Surrogate-model predictions

ML-r²SCAN+rVV10 gives hexagonal SrAg5(0001) on a hexagonal HfB2(0001) substrate a work of separation of 3.7 J/m².
ML-r²SCAN+rVV10 gives L21 Co2FeAl(110) on a perovskite CaSnO3(001) substrate (remark: this method failed a lab check: work of separation) a work of separation of 2.2 J/m².
ML-r²SCAN+rVV10 predicts that tetragonal TiH2(101) on a tetragonal HfO2(101) substrate (remark: this method failed a lab check: work of separation) has a work of separation of 1.1 J/m².
ML-r²SCAN+rVV10 predicts that cubic Mo3Ga(110) on a sillenite Bi12SiO20(110) substrate (remark: this method failed a lab check: work of separation) has a work of separation of 2.9 J/m².
ML-r²SCAN+rVV10 predicts that tetragonal CuAl2(211) on a fcc Au(110) substrate has a work of separation of 2.8 J/m².
ML-r²SCAN+rVV10 gives C40 NbGe2(0001) on a cubic Ba3SnO(111) substrate a work of separation of 1.7 J/m².
ML-r²SCAN+rVV10 predicts that the NiAl(110)/litharge-structured SnO(001) interface (remark: this method failed a lab check: a work of adhesion's change between two substrates) has a work of separation of 0.9 J/m².
ML-r²SCAN+rVV10 predicts that tetragonal CdZnTe2(001) [zincblende (100)] on a tetragonal RbN3(101) substrate has a work of separation of 0.4 J/m².
ML-r²SCAN+rVV10 predicts that fcc Ni(111) on a rhombohedral RbLuO2(0001) substrate (remark: this method failed a lab check: work of separation) has a work of separation of 0.6 J/m².
ML-r²SCAN+rVV10 gives Im-3m V(110) on Fd-3m La2Hf2O7(110) (remark: this method failed a lab check: work of separation) a work of separation of 1.5 J/m².
ML-r²SCAN+rVV10 gives rhombohedral Pt2Te3(0001) on a tetragonal Ca4As2O(101) substrate (remark: this method failed a lab check: work of separation) a work of separation of 0.6 J/m².
ML-r²SCAN+rVV10 gives orthorhombic BaPd(010) on a monoclinic NbTe2(20-1) substrate a work of separation of 1.1 J/m².
ML-r²SCAN+rVV10 gives R-3 CrBr3(0001) on Fm-3m CdF2(111) a work of separation of 0.3 J/m².
ML-r²SCAN+rVV10 gives Fm-3m Ir(111) on Pm-3m Cu3Au(110) a work of separation of 3.6 J/m².
ML-r²SCAN+rVV10 gives R-3m HgIn(10-14) on Cmcm CsCuO(110) (remark: this method failed a lab check: work of separation) a work of separation of 0.5 J/m².
ML-r²SCAN+rVV10 predicts that body-centered tetragonal In(110) on a tetragonal Pd4S(001) substrate has a work of separation of 3.2 J/m².
ML-r²SCAN+rVV10 gives tetragonal SrNb4O6(001) on a cubic ZrRu(100) substrate a work of separation of 2.3 J/m².
ML-r²SCAN+rVV10 predicts that WC-type MoP(10-11) on a cubic CdS(110) substrate (remark: this method failed a lab check: work of separation) has a work of separation of 1.7 J/m².
ML-r²SCAN+rVV10 gives the Ce(001)/rhombohedral MoB2-structured MoB2(01−12) interface (remark: this method has passed no lab check, and failed one on pairs that react) a work of separation of 3.5 J/m².
ML-r²SCAN+rVV10 gives trirutile Bi2MgO6(110) on a cubic KMgF3(110) substrate a work of separation of 1.1 J/m².
ML-r²SCAN+rVV10 predicts that fcc Al(111) on a trigonal BaMg2Sb2(0001) substrate (remark: this method failed a lab check: work of separation) has a work of separation of 0.9 J/m².
ML-r²SCAN+rVV10 predicts that tetragonal Hf3Ge2(111) on a trigonal Sm2O2S(01-11) substrate (remark: this method failed a lab check: work of separation) has a work of separation of 1.9 J/m².
ML-r²SCAN+rVV10 predicts that Pm-3m TmMg(100) on P4/nmm CaHCl(001) (remark: this method failed a lab check: work of separation) has a work of separation of 0.6 J/m².
ML-r²SCAN+rVV10 predicts that orthorhombic Cr3C2(001) on a rock-salt LiH(100) substrate (remark: this method failed a lab check: work of separation) has a work of separation of 2 J/m².
ML-r²SCAN+rVV10 predicts that orthorhombic V3B4(001) on a hexagonal Li3P(0001) substrate (remark: this method failed a lab check: work of separation) has a work of separation of 1.6 J/m².
ML-r²SCAN+rVV10 predicts that hexagonal YGa2(0001) on an α-MoGe2(100) substrate has a work of separation of 3.2 J/m².
ML-r²SCAN+rVV10 gives tetragonal Zr2Ni(110) on a cubic BaNbO3(111) substrate a work of separation of 2.9 J/m².
ML-r²SCAN+rVV10 gives Pnnm CrB4(001) on R-3m HgIn(01-12) a work of separation of 1.8 J/m².
ML-r²SCAN+rVV10 predicts that rutile RuO2(101) on a hexagonal TiB2(0001) substrate has a work of separation of 6.3 J/m².
ML-r²SCAN+rVV10 gives the Ta(110)/zircon-structured HfSiO4(101) interface (remark: this method failed a lab check: a work of adhesion's change between two substrates) a work of separation of 1.8 J/m².
ML-r²SCAN+rVV10 predicts that Fm-3m Al(100) on Im-3m W(111) has a work of separation of 4.4 J/m².
ML-r²SCAN+rVV10 predicts that cubic SrHg(100) on a cubic Co2MnSi(111) substrate has a work of separation of 2.6 J/m².